Estimates, from a fitted model

For each compound: ML-estimated longitudinal acoustic velocity [km·s⁻¹]; ML-estimated volume per atom [Å³]
Ba0.92Ni4Sb5.46Sn6.54: 4.27 23.1
ordered CdSn0.5Si0.5P2: 5.1 23.0
CaFe2As1.7P0.3: 4.50 16.66
K3Ta3H5N: 3.54 16.60
Ba0.92Ni4Sb11.03Sn0.97: 4.19 23.5
Cd2.99Mg0.01Fe1.9Al0.1Si3O12: 6.9 11.03
Mg3Ge3Fe2O12: 7.5 10.48
Sn0.8Pb0.2Br4: 1.94 37.2